According to ML-DFT-r2SCAN, an IrSn/ZnTe(001) stack has an interface energy E_int of 0.89 J/m^2.
At the ML-DFT-r2SCAN level, a Nb/Ga2AsP(001) stack shows an interface energy E_int of -0.09 J/m^2.
At the ML-DFT-r2SCAN level, a ReB2/Ge(111) stack shows an interface energy E_int of 2.53 J/m^2.
At the ML-DFT-r2SCAN level, an Y5Ge3/CdZnTe2(001) stack shows an interface energy E_int of -0.73 J/m^2.
According to ML-DFT-r2SCAN, a Rh2P/AlGaN2(000-1) stack has an interface energy E_int of 2.36 J/m^2.
According to ML-DFT-r2SCAN, an Os/3C-SiC(001) stack has an interface energy E_int of 2.35 J/m^2.
According to ML-DFT-r2SCAN, a Mg/AlSb(001) stack has an interface energy E_int of 0.19 J/m^2.
According to ML-DFT-r2SCAN, a Mo3Ge/InAs(001) stack has an interface energy E_int of 1.31 J/m^2.
At the ML-DFT-r2SCAN level, an Y5Sn3/Ge(111) stack shows an interface energy E_int of -0.33 J/m^2.
At the ML-DFT-r2SCAN level, a Sc3Si5/ZnSe(001) stack shows an interface energy E_int of -0.27 J/m^2.
At the ML-DFT-r2SCAN level, a LaZn/SiGe(001) stack shows an interface energy E_int of -1.02 J/m^2.
According to ML-DFT-r2SCAN, a ZrIr2/ZnO(0001) stack has an interface energy E_int of -1.81 J/m^2.
At the ML-DFT-r2SCAN level, a Cu/Ge(111) stack shows an interface energy E_int of 0.91 J/m^2.
According to ML-DFT-r2SCAN, a K/H-terminated diamond(111) stack has an interface energy E_int of -0.70 J/m^2.
At the ML-DFT-r2SCAN level, a MgIn/GaSb(001) stack shows an interface energy E_int of 0.27 J/m^2.
According to ML-DFT-r2SCAN, a Nb2AlC/ZnSe(001) stack has an interface energy E_int of 0.09 J/m^2.